Source of all values: a machine-learned model estimating the named method's output, not calculations or measurements. Some random noise has been added.

The surrogate HSE06 pair binding energy for a complex of F at an interstitial site and the Cu-on-Hf substitution at nearest-neighbour separation in monoclinic HfO2 (remark: all defects neutral) is 0.7 eV.
Checked the surrogate HSE06 pair stabilization energy (energy saved by combining two neutral defects into a neutral complex) for the Al_i defect immediately neighbouring substitutional Sn on the Ga site in zinc-blende GaP and got about 0.12 eV.
Within surrogate HSE06, the attachment energy (one extra neutral interstitial joining a neutral cluster, positive if bound) for the Ru_i defect attached to a vacancy whose nearest neighbours include four Al in silicon comes to 2.3 eV.
Density functional theory with surrogate r2SCAN puts the interface segregation energy for the Sb_Ge substitutional defect located at the Ge(111)/Y3Si5 boundary (remark: an idealized interface) at -1.1 eV.
For a single S interstitial at the boundary between Si(111) and a film of Ca (fcc) (remark: an idealized interface), surrogate r2SCAN gives the dopant segregation energy as about -4.9 eV.
Based on surrogate HSE06, the defect-pair binding energy (all species neutral, positive for attraction) for the nearest-neighbour configuration of the Li_i defect and the Pt_Ge substitutional defect in SiGe, ordered as zinc blende (the real alloy is random) is estimated at about 1.2 eV.
The surrogate r2SCAN number for the segregation energy (best interface site versus semiconductor bulk, negative values favour pile-up) of one vanadium atom in an interstitial position at the boundary between Si(001) and a film of Ta2Si (remark: an idealized interface) is -2.35 eV.
With the surrogate r2SCAN+rVV10 functional, the relaxed film-substrate work of separation for Pb(111) bonded to Nb-ended NbB2(0001) (aluminium diboride structure) with 4.0e14 S atoms per square centimetre in between (remark: this method has passed no lab check, and failed one on pairs that react) works out to 1.18 J/m2.
Method: surrogate r2SCAN; property: segregation energy (best interface site versus semiconductor bulk, negative values favour pile-up); structure: the YGa6 (relaxed from COD 1523759)/Si(001) heterointerface hosting Bi substituting for Si (remark: an idealized interface); value: -0.90 eV.
Going by surrogate r2SCAN, the interfacial segregation energy for an extra H atom between lattice sites at the boundary between Si(110) and a film of NiSi2 (fluorite type) (remark: an idealized interface) should be -0.92 eV.
The surrogate HSE06 neutral binding energy (referenced to the two isolated neutral defects, positive if pairing is favoured) for the nearest-neighbour pair of Zn at an interstitial site and the C_N substitutional defect in β-Si3N4 is 5.0 eV.
Surrogate r2SCAN | Sn on a host lattice site at the interface that SiGe(001) forms with Sc (remark: an idealized interface) | segregation energy (final minus initial energy as the dopant leaves the semiconductor interior for the best interface site) | about -0.2 eV
The relaxed work of adhesion obtained with surrogate r2SCAN+rVV10 for HfC(001) (rock salt structure) coated with Ti(0001), with 8.4e14 Mn atoms per square centimetre at the boundary (remark: this method has passed no lab check, and failed one on pairs that react) is 4.3 J/m2.
Our surrogate HSE06 estimate of the total vacancy-dopant binding energy for a complex of one vacancy and one B and three Bi on adjoining lattice sites in germanium (remark: all defects neutral) is about 4.8 eV.
For the defect-pair binding energy (all species neutral, positive for attraction) of the nearest-neighbour pair of substitutional Mg on the La site and Au at a site normally held by La in LaAlO3, surrogate HSE06 yields about -0.3 eV.
With the surrogate HSE06 functional, the binding energy (neutral pair relative to its separate neutral parts, positive if bound) for Li at a site normally held by In directly beside an extra Au atom between lattice sites in zinc-blende InP works out to 1.88 eV.
The surrogate HSE06 functional places the neutral complex binding energy for Ta at an interstitial site adjacent to Bi at a site normally held by Ga in Ga2O3 (C2/m) at about 1.23 eV.
